Estimated by a model fitted to DFT

Compound  Method  Remark  Interface separation energy [J/m²]
hexagonal MnTe(10-12) with a tetragonal Hf<sub>2</sub>Si(101) overlayer  surrogate r2SCAN+rVV10  this method failed a lab check: work of separation  1.83
Pm-3m ScRh3(110) on P21/c Pb2O3(100)  surrogate r2SCAN+rVV10  this method failed a lab check: work of separation  2.49
cubic Li<sub>2</sub>Se(111) with an A15 Nb<sub>3</sub>Au(100) overlayer  surrogate r2SCAN+rVV10  this method failed a lab check: work of separation  1.2
I41md TaP(101) on Im-3m Cr(110)  surrogate r2SCAN+rVV10  -  3.99
orthorhombic SrZrO<sub>3</sub>(010) with a tetragonal TiAl(001) overlayer  surrogate r2SCAN+rVV10  this method failed a lab check: work of separation  2.66
spinel Co<sub>3</sub>O<sub>4</sub>(100) with a tetragonal ZrO<sub>2</sub>(001) overlayer  surrogate r2SCAN+rVV10  -  2.36
trigonal TiS<sub>2</sub>(0001) with a cubic FeCo(110) overlayer  surrogate r2SCAN+rVV10  this method failed a lab check: work of separation  1.99
marcasite-type NiSb<sub>2</sub>(010) with a fcc Cu(111) overlayer  surrogate r2SCAN+rVV10  -  1.78
cubic LaCd(111) with a L12 ThRh<sub>3</sub>(111) overlayer  surrogate r2SCAN+rVV10  -  3.21
Pm-3m BaMoO3(100) on Fm-3m Co2MnSi(111)  surrogate r2SCAN+rVV10  -  2.95
fcc Pt(111) with a fcc Au(111) overlayer  surrogate r2SCAN+rVV10  -  2.96
cubic LaPd<sub>3</sub>(111) with a cubic ScB<sub>12</sub>(110) overlayer  surrogate r2SCAN+rVV10  -  3.17
α-MoGe<sub>2</sub>(001) with an orthorhombic NbB(111) overlayer  surrogate r2SCAN+rVV10  -  3.72
tetragonal Sn(110) with a hexagonal Ni<sub>3</sub>N(0001) overlayer  surrogate r2SCAN+rVV10  -  2.99
cubic VH<sub>2</sub>(110) with a cubic Pd<sub>3</sub>Sn(100) overlayer  surrogate r2SCAN+rVV10  -  3.27
tetragonal Cr<sub>5</sub>B<sub>3</sub>(101) with a fcc Pd(110) overlayer  surrogate r2SCAN+rVV10  -  4.78
C2/m TaSb2(10-1) on Fm-3m HfC(100)  surrogate r2SCAN+rVV10  -  0.89
fcc Au(111) with a ZrSi2-type HfGe<sub>2</sub>(001) overlayer  surrogate r2SCAN+rVV10  -  2.18
F-43m AlSb(110) on P63/mmc BaAgP(10-10)  surrogate r2SCAN+rVV10  -  0.87
Cmcm CaTi2O4(001) on Pna21 ZnCl2(110)  surrogate r2SCAN+rVV10  this method failed a lab check: work of separation  1.55
orthorhombic TiSi(001) with a cubic TmAu(110) overlayer  surrogate r2SCAN+rVV10  -  2.43
rhombohedral LiRhO<sub>2</sub>(10-14) with a rhombohedral CuRhO<sub>2</sub>(01-12) overlayer  surrogate r2SCAN+rVV10  -  2.51
cubic BaMoO<sub>3</sub>(111) with a cubic ScAl<sub>3</sub>(111) overlayer  surrogate r2SCAN+rVV10  -  3.31
antifluorite Mg<sub>2</sub>Si(110) with a perovskite YScO<sub>3</sub>(100) overlayer  surrogate r2SCAN+rVV10  -  1.26
pyroxene-type BiGaO<sub>3</sub>(010) with a hexagonal Ta<sub>2</sub>GaC(0001) overlayer  surrogate r2SCAN+rVV10  this method failed a lab check: work of separation  1.51
I-42d AgAlTe2(101) on Pm-3m SrTiO3(110)  surrogate r2SCAN+rVV10  -  0.98
I4/mmm In(101) on P-31m CdAs2O6(10-10)  surrogate r2SCAN+rVV10  this method failed a lab check: work of separation  1.75
trigonal SrMg<sub>2</sub>As<sub>2</sub>(0001) with a trigonal Sm<sub>2</sub>O<sub>2</sub>S(0001) overlayer  surrogate r2SCAN+rVV10  -  0.86
Cmcm YGe(001) on P63/mmc Ru2B3(10-12)  surrogate r2SCAN+rVV10  -  2.8
trigonal Ta<sub>2</sub>C(0001) with a cubic Fe<sub>4</sub>N(100) overlayer  surrogate r2SCAN+rVV10  -  5.44
P63/mmc C(0001) on I4/mmm Mn2Au(001)  surrogate r2SCAN+rVV10  -  0.63
SnSe(100) [Pnma] with a trigonal PtS<sub>2</sub>(0001) overlayer  surrogate r2SCAN+rVV10  -  0.4